Estimates, from a fitted model

# ML-estimated band gap energy [electron volts]; ML-estimated heat of formation [eV atom⁻¹]
Ir0.4Ge0.6 = 0.59, -0.35
Gd4InSbS9 = 2.11, -1.71
MoPdO3 = 0.74, -1.42
RbEr2Ag3Se5 = 1.78, -1.23
CoNb1.38V0.62O6 = 1.88, -2.42
Ba3ZnB2SeS6 = 3.09, -1.52
BeAl2Se4 = 3.76, -1.05
Nb4Ni4WS16 = 0.68, -0.86